Estimates for ideal, clean interfaces

[ML-r2SCAN+rVV10] Fm-3m ZrB12(100) on Pnma Ni2Ge(100): separation work = 3.36 J m-2
[ML-r2SCAN+rVV10] BP(100) with a δ-NbN(100) overlayer (remark: this method failed a lab check: work of separation): separation work = 3.13 J m-2
[ML-r2SCAN+rVV10] R-3m KDyS2(10-14) on F-43m AlAs(110): separation work = 0.67 J m-2
[ML-r2SCAN+rVV10] YPt2(110) with a FeCo(110) overlayer: separation work = 3.38 J m-2
[ML-r2SCAN+rVV10] Pd(100) with a NbRh3(111) overlayer: separation work = 4.31 J m-2
[ML-r2SCAN+rVV10] ZrSi(111) with a CuAl(10-1) overlayer: separation work = 2.51 J m-2
[ML-r2SCAN+rVV10] PtSe2(0001) with a Ni(111) overlayer: separation work = 1.92 J m-2
[ML-r2SCAN+rVV10] Pm-3m ThTe(111) on Pm-3m PrMg(110): separation work = 1.55 J m-2
[ML-r2SCAN+rVV10] PtAs2(100) with a Ti2C(110) overlayer (remark: this method failed a lab check: work of separation): separation work = 3.93 J m-2
[ML-r2SCAN+rVV10] La(001) on SiC(11−20) (4H type) (remark: this method failed its lab check): ideal work of separation (W_sep) = 2.86 J m-2
[ML-r2SCAN+rVV10] RbHoSe2(0001) with a Ta(110) overlayer (remark: this method failed a lab check: work of separation): separation work = 0.28 J m-2
[ML-r2SCAN+rVV10] AlGaAs2(100) [zincblende (110)] with a LiZnN(110) overlayer: separation work = 1.37 J m-2
[ML-r2SCAN+rVV10] NaErS2(0001) with a Ni3N(0001) overlayer (remark: this method failed a lab check: work of separation): separation work = 0.58 J m-2
[ML-r2SCAN+rVV10] Cu(111) with a ThNi2(10-10) overlayer: separation work = 3.2 J m-2
[ML-r2SCAN+rVV10] CuAu(101) on rock salt-structured LiCl(001) (remark: this method failed a lab check: a work of adhesion's change between two substrates): ideal work of separation (W_sep) = 0.4 J m-2
[ML-r2SCAN+rVV10] NdS2(010) with a LaCuOS(001) overlayer: separation work = 1.09 J m-2
[ML-r2SCAN+rVV10] AlInN2(110) [wurtzite (10-10)] with a PdSi(101) overlayer (remark: this method failed a lab check: work of separation): separation work = 2 J m-2
[ML-r2SCAN+rVV10] Y2C(0001) with an Y3Ge4(001) overlayer: separation work = 2.11 J m-2
[ML-r2SCAN+rVV10] hexagonal NbN(10-10) with a CoSi2(111) overlayer: separation work = 2.02 J m-2
[ML-r2SCAN+rVV10] NiSb(10-11) with a PtTe2(0001) overlayer: separation work = 1.29 J m-2
[ML-r2SCAN+rVV10] LiO(0001) with a NbPd3(112) overlayer (remark: this method failed a lab check: work of separation): separation work = 1.16 J m-2
[ML-r2SCAN+rVV10] RuO2(100) with a ScB12(110) overlayer: separation work = 4.23 J m-2
[ML-r2SCAN+rVV10] PtF4(100) with a NbPd3(112) overlayer (remark: this method failed a lab check: work of separation): separation work = 2.78 J m-2
[ML-r2SCAN+rVV10] CdAs2O6(10-10) with a LiTa3O8(110) overlayer: separation work = 0.83 J m-2
[ML-r2SCAN+rVV10] Cu2CdGeTe4(001) with a CuAlTe2(001) overlayer: separation work = 0.58 J m-2
[ML-r2SCAN+rVV10] CoB(210) with a PaAs(100) overlayer: separation work = 2.71 J m-2
[ML-r2SCAN+rVV10] TaNi2(112) with a Cu2GeTe3(010) overlayer: separation work = 2.45 J m-2
[ML-r2SCAN+rVV10] SrZnF4(101) with a CoSn2(100) overlayer (remark: this method failed a lab check: work of separation): separation work = 0.65 J m-2
[ML-r2SCAN+rVV10] RbHoSe2(0001) with a Ru7B3(0001) overlayer (remark: this method failed a lab check: work of separation): separation work = 0.56 J m-2
[ML-r2SCAN+rVV10] Mo(100) with a TiSi2(001) [Cmcm] overlayer: separation work = 4.45 J m-2
[ML-r2SCAN+rVV10] MoSi2(110) with a MgAu(110) overlayer: separation work = 2.25 J m-2
[ML-r2SCAN+rVV10] Sn(100) on Mo-terminated A15-structured Mo3Si(001) (remark: this method has passed no lab check, and failed one on pairs that react): ideal work of separation (W_sep) = 2.62 J m-2